Estimated by a model fitted to DFT

Within ML-predicted r2SCAN+rVV10, P4/nmm ZrSiSe(001) on Pm-3m LaMg(110) is found to have a work of interfacial separation of 1.42 J m-2.
Within ML-predicted r2SCAN+rVV10, the V(110)/ZrSiO4(100) (zircon type) interface (remark: this method failed a lab check: a work of adhesion's change between two substrates) is found to have a work of separation (WoS) of 1.82 J m-2.
Within ML-predicted r2SCAN+rVV10, P4/mmm Ca3BN3(110) with a Fm-3m Ar(111) overlayer is found to have a work of interfacial separation of 0.14 J m-2.
Within ML-predicted r2SCAN+rVV10, the La(001)/N-terminated Ta2N(11−21) (ε-Fe2N type) interface (remark: this method has passed no lab check, and failed one on pairs that react) is found to have a work of separation (WoS) of 2.5 J m-2.